Estimates, from a fitted model

Columns: ML-estimated direct gap [electronvolts]; ML-estimated bulk modulus [GPa]; ML-estimated Debye temperature Θ_D [K]
Ag8 Eu3 Rb2 Se12 Sn2 = 1.39 37 160
Cu1 Ho1 S3 Sr1 = 2.66 63 290
Ta0.5Hf0.37N0.63O1.5 = 2.93 190 420
GeS₀.₅O₀.₅ = 2.15 33 270
Ag1 K2 P1 S4 = 3.33 23 210
Ag3 Nb1 Se4 (P4̄3m, no. 215) = 2.45 23 160
Cu1 Se3 Sm1 Sr1 = 2.18 51 230
Ag1 Sr1 Te3 Tm1 = 1.57 40 180
Co2 S3 = 0.99 100 450
As5 O1 Pt3 = 0.91 190 310
Ga6SiTe10 = 1.31 32 190
SnS₀.₃₆Se₀.₆₄ = 1.07 35 200
As9 In4 Mo3 Sb1 = 0.87 80 270
Sn₀.₃₃Ge₀.₆₇S = 1.44 37 250
N2 W1 Zn1 = 2.25 270 470
Ge0.93Sn0.07 = 0.61 71 340
Na5GaTe4 = 1.98 21 170
Be1 Ge1 O3 = 6.42 200 770
La₀.₀₄Mo₀.₉₆S₂ = 1.66 55 310
Al3 P3 Pt1 = 1.76 110 420
ordered GeTe₀.₅S₀.₅ = 1.04 39 200
Ni0.71Cr0.29WO4 = 2.78 170 450
Ge₀.₇₇Sn₀.₂₃O = 2.69 44 320
Ge₀.₂₄Sn₀.₇₆S = 1.36 36 230
Si₀.₀₆₈Ge₀.₉₁₆Sn₀.₀₁₅₅Cd₀.₀₀₀₅ = 0.90 74 360
NbBiSBr6 = 2.02 16 130
Pr0.1Cr1.9Co3O6 = 2.44 180 500
AgCdHoSe3 = 2.12 52 190
Cd₀.₃₃Zn₀.₆₇S = 3.31 71 290
Mn3Mg2S8 = 1.79 62 360
Cl9 K3 Sb2 = 3.43 15 180
In1 O1 (P6₃/mmc, no. 194) = 2.25 90 270